# ML estimates for known or invented materials

Nb3Sn in contact with diamond(111) was studied in ML-r²SCAN, where its interface energy equals 3.1 J/m². amorphous GaGeSbSe (atomic ratio Ga:Ge:Sb:Se = 5:9:21:65) was studied in ML-HSE (remark: a learned potential made the glass), where its predicted gap without tail states equals 2.0 eV. amorphous GeAsTeSe (atomic ratio Ge:As:Te:Se = 40:22:27:11) was studied in ML-r2SCAN+D3 (remark: a learned potential made the glass), where its formation energy equals 0.0 eV/atom. amorphous ZrLa (atomic ratio Zr:La = 89:11) was studied in ML-r²SCAN (remark: a learned potential made the glass), where its density equals 6.5 g/cm³. The (101) surface of Ca3SiAs4 (Pnma) was studied in an ML model of the study of adsorption in HSE06 (starting from r2SCAN's structures), where its adsorption energy of S by HSE06 equals -1.1 eV. Within ML-r2SCAN with HSE06's shift, amorphous Mg–Si–O (41.5 at.% Mg, 5.7 at.% Si and 52.8 at.% O) (remark: a learned potential made the glass; this method failed a lab check) is found to have a predicted Tauc gap of 4.6 eV. amorphous SiSbTeS (atomic ratio Si:Sb:Te:S = 13:47:16:24) was studied in an ML model of a learned potential, where its density equals 4.6 g/cm³. Within ML-r2SCAN+rVV10 with HSE06 band edges, Pnma PtSi(100) on C2/m MnPS3(001) (remark: this method failed a lab check) is found to have an electron barrier of 0.9 eV. the GaAsSb (Sb content 62.5%)/InGaAs (In content 25%) heterojunction, (001) orientation, at the in-plane lattice constant of InP was studied in ML-HSE06 with spin–orbit coupling (remark: this method failed a lab check), where its hole barrier from the first layer into the second equals 0.4 eV. amorphous Si–Al–La–Y–O (13.8 at.% Si, 8.6 at.% Al, 7.8 at.% La, 7.1 at.% Y and 62.8 at.% O) was studied in ML-HSE (remark: a learned potential made the glass), where its predicted gap with tail states equals 5.7 eV. VP4 in contact with Si(111) was studied in ML-r²SCAN, where its interface energy equals 1.1 J/m². H_i in Lu2W3O12 (R-3c) (optimal growth conditions for forming the defect) was studied in ML-r2SCAN with HSE06 band edges (remark: further charges may be stable), where its formation energy with Fermi level in mid gap equals 0.9 eV. MgHf (P-6m2) was studied in ML-r²SCAN, where its resistivity at 300 K equals 32 μΩ cm. amorphous C85Y15 oxide was studied in ML-r2SCAN with HSE06's shift (remark: a learned potential made the glass; this method failed a lab check), where its predicted Tauc gap equals 6.1 eV. Within ML-r2SCAN with hybrid band edges, amorphous ScPrO3 on GaN (remark: a learned potential made the glass; this method failed a lab check; 4f levels left out) is found to have an electron barrier of 1.6 eV. amorphous Se52Zn48 oxide was studied in ML-r2SCAN+rVV10 (remark: a learned potential made the glass), where its formation energy equals -1.3 eV/atom. Within ML-r²SCAN, HgZnBe2S4 (I-42m) (remark: without LO-TO splitting) is found to have a highest zone-center phonon of 528 cm-1. Within ML-r2SCAN+rVV10, Vac_O⁰ in BiAsO4 (I4_1/a) (O-rich) is found to have a formation energy of 2.4 eV. Within an ML model of a learned potential, amorphous S12Te88 is found to have a density of 5.6 g/cm³. Within ML-r²SCAN, HfZn2 in contact with 3C-SiC(001) is found to have an interface energy of 1.6 J/m². the LaAlO3/LaScO3 heterojunction, (001) orientation, at the in-plane lattice constant of SrTiO3 was studied in an ML model of a dielectric-dependent hybrid with spin–orbit coupling (remark: this method failed a lab check), where its hole barrier from the first layer into the second equals 0.0 eV. An isolated Sn impurity in Mg (I-43m) was studied in ML-r²SCAN, where its heat of solution from its element equals -0.2 eV. ZnSnAsP (I2_12_12_1) was studied in ML-G0W0 with spin-orbit coupling, where its predicted band gap equals 1.1 eV. W_Sn in Na6SnWAs8 (F-43m) (optimal growth conditions for forming the defect) was studied in ML-r2SCAN with HSE06 band edges (remark: further charges may be stable), where its formation energy with Fermi level in mid gap equals 2.0 eV.